Sc4PbS3 (100) surface in I4/mmm
functional: ML-r2SCAN
WF: 3.3 eV

V7Ti16BeO40 in P1
functional: ML-HSE06
ion-clamped dielectric constant: 6.3

BiMg2RbSe in Pnma
functional: ML-r2SCAN+rVV10
estimated electronic band gap: 1.1 eV

TcCoSb2O6 in C2/c
functional: ML-r2SCAN+U
shear modulus of elasticity: 44 GPa

BeNa2Se2 in P-4m2, selenium hopping between interstitial positions, path: the easiest
functional: ML-HSE06 on a learned potential's paths
migration barrier: 0.4 eV

GaNiO3 in P-1
functional: ML-r2SCAN
shear modulus of elasticity: 100 GPa

Ti11Zn3NiW3O36 in P-1, (-212) surface
functional: ML-r2SCAN
VBM depth below vacuum: 7.4 eV

a-La30.7Al4.3Zr3.1B1.2O60.6
functional: ML-r2SCAN with HSE06's shift
remark: a learned potential made the glass; this method failed a lab check
estimated Tauc optical gap: 5.1 eV

AlTlF4 in P4/mbm, fluorine vacancy
functional: ML-r2SCAN with HSE06 band edges
remark: further charges may be stable
(+1/0) donor level above the valence band: 4.4 eV

MoTl2LiF6 in Fm-3m
functional: ML-r2SCAN+U
bulk modulus K: 52 GPa

amorphous Al0.7Dy0.3O1.5/4H-SiC interface
functional: ML-r2SCAN with hybrid band edges
remark: a learned potential made the glass; this method failed a lab check; 4f levels left out
conduction band offset (Al0.7Dy0.3O1.5 relative to 4H-SiC): 0.8 eV

amorphous SiO2/HfO2 with a mixed-oxide dipole layer (75% Ga, 25% B)
functional: ML-r2SCAN
remark: a learned potential made the glass; this method failed a lab check; the HfO2 is largely crystalline
shift in threshold voltage: 0.10 V

Pm-3m PrMg(110) on I4/m Ba2CaWO6(001), fit 3
functional: ML-r2SCAN+rVV10
remark: this method failed a lab check
interface separation energy: 1.7 J/m^2

LaIr2/ZnO (000-1) contact
functional: ML-r2SCAN with HSE06 band edges
remark: this method failed a lab check
electron injection barrier: 0.1 eV

InGaAs (In content 50%)–In0.4375Al0.0625Ga0.5As heterointerface on a (001) In0.125Al0.875Sb substrate
functional: ML-HSE06+SOC
remark: this method failed a lab check
conduction band offset E_c(In0.4375Al0.0625Ga0.5As) − E_c(In0.5Ga0.5As): 0.1 eV

SnO2 (110) covered by MnPd (001), fit 2
functional: ML-r2SCAN+rVV10 with HSE06 band edges
remark: this method failed a lab check
electron injection barrier: -0.3 eV

Al10ZnO16 in R3m, lithium-for-zinc substitution, in the growth that favours it most
functional: ML-r2SCAN with HSE06 band edges
remark: further charges may be stable
defect formation energy with E_F halfway between the VBM and CBM: -0.1 eV

Mg (0001) on top of Co2Si-structured Ni2Si (210)
functional: ML-r2SCAN+rVV10
remark: this method failed a lab check
work of interfacial separation per unit area: 2.4 J/m^2

Rb2TeBr6 in Fm-3m
functional: ML-r2SCAN+rVV10
electron effective mass: 0.4 m₀

Rh2SiSe5 in P2/m
functional: ML-r2SCAN+rVV10
electron effective mass: 0.6 m₀

Hf2Cu6Si3BiTe3S9 in P21, at 300 K
functional: ML-r2SCAN
lattice thermal conductivity κ_pure of isotopically pure material: 1.0 W/(m·K)

Zr in P63/mmc, tin dissolved at low concentration
functional: ML-r2SCAN
enthalpy of solution from the pure element: -1.3 eV

GdCsTeSe (10-10) surface in P63mc
functional: ML-r2SCAN+rVV10
surface energy γ: 0.5 J/m^2

ZrRu/Si (001) contact
functional: ML-r2SCAN
interfacial energy per unit area (γ_int): 0.6 J/m^2